Approximate values: calculated results with some random noise added.

The approximate HSE06+SOC data give the electron barrier from the first layer into the second for Hg0.5Mg0.5S0.6875Te0.3125/Cd0.6875Mg0.3125Se on GaSb(001) as 0.3 eV.
Modelling GaAs/GaAs0.6875Sb0.3125 on GaAs(001) with approximate HSE06+SOC, one finds that the electron barrier from the first layer into the second is 0.01 eV.
The approximate dielectric-dependent hybrid+SOC prediction for the electron barrier from the first layer into the second of the PbGeO3/LaAlO3 heterojunction, strained to PbGeO3 (001) (remark: this method failed a lab check: barrier for electrons) is 3.95 eV.
The approximate HSE06+SOC electron barrier from the first layer into the second for the InxAl1−xSb (x = 0.25)/In0.875Al0.125As0.875Sb0.125 heterojunction, strained to InAs (001) is about -1.38 eV.
In approximate HSE06+SOC, the electron barrier from the first layer into the second associated with the In0.3125Al0.6875As0.1875P0.8125/Al0.25Ga0.75As0.875P0.125 heterojunction, strained to GaAs (001) is about 0.34 eV.
In the approximate HSE06+SOC description of the AlxGa1−xAs (x = 0.625)/CdxMg1−xS (x = 0.0625) heterojunction, strained to GaAs (110) (remark: this method failed a lab check: barrier for electrons), the electron barrier from the first layer into the second is about -0.03 eV.
